# A fitted model's guesses for real and hypothetical materials

ML-r²SCAN gives Ba4Ca8Zn10CoIr (P3m1) a ħω_p of 1.95 eV.
ML-r²SCAN gives orthorhombic Ge$_6$La$_2$Zn$_3$ (Cmcm) a ħω_p of 2.54 eV.
ML-r²SCAN gives rhombohedral Al$_4$Ir$_2$Rh (R$\bar{3}$m) a ħω_p of 4.92 eV.
ML-r²SCAN gives orthorhombic B$_6$Cr$_2$Pr (Immm) a ħω_p of 3.04 eV.
ML-r²SCAN predicts that YMnAl2 (P1) has a ħω_p of 1.55 eV.
ML-r²SCAN gives monoclinic GeLi$_6$Ni (Cm) a ħω_p of 3.76 eV.
ML-r²SCAN gives orthorhombic Al$_4$CuPt (Cmmm) a ħω_p of 5.90 eV.
ML-r²SCAN predicts that monoclinic Ir$_2$O$_7$W (P2$_1$) has a ħω_p of 1.32 eV.